Source of all values: a machine-learned model estimating the named method's output, not calculations or measurements. Some random noise has been added.

For a system consisting of an interface holding P at a dose of 8.3e14 cm^-2 between Pt(111) and O-ended PtCoO2(0001) (delafossite structure) (remark: not checked against measurements), the estimated r2SCAN relaxed adhesion energy (work per area to split the interface, minimized over which surface keeps the impurity) is 0.8 J/m².
The short answer is that the estimated r2SCAN work of separation after relaxation for the Co(0001)-on-In2O3(01-12) (corundum structure) interface carrying S at a coverage of 0.26 ML (remark: not checked against measurements) is 0.45 J/m².
As for Cd(0001) deposited over 10.5 atoms of S per square nanometre on TiO2-ended BaTiO3(001) (cubic perovskite structure) (remark: this method failed a lab check: a work of adhesion's change between two substrates), the work of adhesion (energy per area to part the interface into relaxed surfaces, leaving the impurity where the energy is lower) with estimated r2SCAN+rVV10 comes out at 0.3 J/m².
Entry for Ga(010) on Y2O3(110) (bixbyite structure) with 8.8 atoms of Zr per square nanometre trapped beneath the film (remark: this method failed a lab check: a work of adhesion's change between two substrates): estimated r2SCAN+rVV10 relaxed work of adhesion = about 1.7 J/m².
The estimated r2SCAN relaxed film-substrate work of separation for the Ba(110)/TiC(110) (rock salt structure) boundary decorated with 5.7e14 S atoms per square centimetre (remark: not checked against measurements) is 1.0 J/m2.
The impurity-modified work of separation for NiAl(110) bonded to B-ended aluminium diboride-type ZrB2(0001) with C at 4.6 atoms per nm² in between (remark: this method has passed no lab check, and failed one on pairs that react), according to estimated r2SCAN+rVV10, is 3.0 J/m2.
This section concerns the Ru(0001)/Si-ended La2SiO5(010) (X1 oxyorthosilicate structure) junction incorporating 3.2e14 atoms/cm² of N (remark: not checked against measurements), whose relaxed film-substrate work of separation in estimated r2SCAN is 0.7 J/m².
The separation energy per unit area (after relaxation, impurity kept on the side that minimizes the energy) obtained with estimated r2SCAN for bixbyite-type Sc2O3(110) coated with Fe(110), with 4.4 Mg atoms per square nanometre at the boundary (remark: not checked against measurements) is 1.9 J/m².
What does estimated r2SCAN give for the work of separation after relaxation of Cr(110) in contact with rock salt-type ZrN(110) across an interface containing Cl at 13.5 atoms per nm² (remark: not checked against measurements)? 2.0 J/m².
For the interface between Pb(001) and RuSi(110) (caesium chloride structure) containing 2/3 ML of C (remark: this method has passed no lab check, and failed one on pairs that react), estimated r2SCAN+rVV10 gives the relaxed work of separation as about 1.3 J/m2.
The relaxed adhesion energy (work per area to split the interface, minimized over which surface keeps the impurity) that estimated r2SCAN+rVV10 assigns to W(110) bonded to PtCoO2(11-20) (delafossite structure) with 1.3e15 Zr atoms per square centimetre in between (remark: this method has passed no lab check, and failed one on pairs that react) is 4.3 J/m².
